# Values estimated by a neural network for known or invented materials

Calculations on the (01-13) surface of Rb3BiPa2O9 (P-3m1) with ML-r²SCAN yield an ionization potential of 5.11 eV.
With ML-r²SCAN, we obtain for the (010) surface plane of Zn4AsS2Br (No. 31) an ionization potential of 5.85 eV.
With ML-r2SCAN+rVV10, we obtain for the (101) surface plane of Tl2LaCl5 (No. 62) an ionization potential of 6.61 eV.
Calculations on the (112) surface of Sr2SbF (P4/nmm) with ML-r2SCAN+rVV10 yield an ionization potential of 3.17 eV.
Calculations on the (001) surface plane of Ag2HgSnSe4 (No. 121) with ML-r²SCAN yield an ionization potential of 5.32 eV.
With ML-r2SCAN+rVV10, we obtain for the (10-2) surface plane of Ga3SnH16C18N5 (No. 10) an ionization potential of 5.32 eV.
With ML-r²SCAN, we obtain for the (100) surface plane of ordered Sn0.5Si0.5 (No. 4) an ionization potential of 4.78 eV.
Calculations on the (010) surface plane of Be2Al3BS8 (No. 1) with ML-r2SCAN+D4 yield an ionization potential of 6.48 eV.
With ML-r2SCAN+rVV10, we obtain for the (11-2) surface plane of CuBiSb6S11 (No. 15) an ionization potential of 5.10 eV.
Calculations on the (001) surface plane of CuCaHfO4 (No. 74) with ML-r2SCAN+U yield an ionization potential of 5.49 eV.
Calculations on the (116) surface of MgCd4Te5 (I-4m2) with ML-r2SCAN+rVV10 yield an ionization potential of 5.65 eV.
With ML-r2SCAN+rVV10, we obtain for the (103) surface of K2MnTiS4 (Fddd) an ionization potential of 4.38 eV.